Rough figures, taken from calculations and perturbed at random.

Modelling the complex formed by an Y substitutional on Hf and a H interstitial defect in ordered Hf$_{0.5}$Zr$_{0.5}$O$_{2}$ (Pc, an ordered alloy) with approximate HSE06 hybrid DFT, one finds that the E$_{bind}$ for neutral pair from neutral constituents (isolated defects minus complex) is about 4.69 eV.
Using approximate HSE06 hybrid DFT, we find that the E$_{bind}$ for neutral pair from neutral constituents (isolated defects minus complex) for the complex formed by a Si substitutional on Ga and a Zn substitutional on Ga in ZB GaAs is 1.3 eV.
The E$_{bind}$ for neutral pair from neutral constituents (isolated defects minus complex) that approximate HSE06 hybrid DFT assigns to the complex formed by a Si substitutional on As and an As monovacancy in cubic BAs (remark: Si_As–v_As(0) can rearrange into a lower defect; v_As(0) can rearrange into a lower defect) is about 1.13 eV.
For the complex formed by a C substitutional on Ga and a S substitutional on N in wurtzite GaN (remark: the host may rearrange around C_Ga–S_N(0)), we find the approximate HSE06 hybrid DFT E$_{bind}$ for neutral pair from neutral constituents (isolated defects minus complex) to be about 1.52 eV.
Using approximate HSE06 hybrid DFT, we find that the E$_{bind}$ for neutral pair from neutral constituents (isolated defects minus complex) for O on C's site next to O on C's site in 4H-SiC (P63mc) is about 1.14 eV.
The approximate HSE06 hybrid DFT prediction for the E$_{bind}$ for neutral pair from neutral constituents (isolated defects minus complex) of the complex formed by a substitutional N atom and a substitutional Si atom in cubic diamond (C) is 1.09 eV.
Using approximate HSE06 hybrid DFT, we find that the E$_{bind}$ for neutral pair from neutral constituents (isolated defects minus complex) for the complex formed by a Si substitutional on Hf and a Si substitutional on Hf in monoclinic HfO$_{2}$ is 0.41 eV.
The short answer is that the approximate HSE06 hybrid DFT E$_{bind}$ for neutral pair from neutral constituents (isolated defects minus complex) for the complex formed by a Cl substitutional on O and a Zn substitutional on Al in alpha-Al$_{2}$O$_{3}$ (R$\bar{3}$c) is about 7.66 eV.
In approximate HSE06 hybrid DFT, the E$_{bind}$ for neutral pair from neutral constituents (isolated defects minus complex) associated with the complex formed by a Cl substitutional on O and a Zn substitutional on Cu in Cu$_{2}$O (Pn$\bar{3}$m) is 1.06 eV.
The short answer is that the approximate HSE06 hybrid DFT E$_{bind}$ for neutral pair from neutral constituents (isolated defects minus complex) for N on O's site next to Y on Zr's site in HfZrO4 (Pc, an ordered alloy) is 1.03 eV.
Question: For the complex formed by a Hf substitutional on Zr and an O monovacancy in monoclinic ZrO$_{2}$ (P2$_{1}$/c), what is the E$_{bind}$ for neutral pair from neutral constituents (isolated defects minus complex) in approximate HSE06 hybrid DFT? Answer: 0.42 eV.
Question: For the complex formed by a substitutional As atom and a substitutional Ga atom in diamond cubic Si (Fd$\bar{3}$m), what is the E$_{bind}$ for neutral pair from neutral constituents (isolated defects minus complex) in approximate HSE06 hybrid DFT? Answer: 1.8 eV.
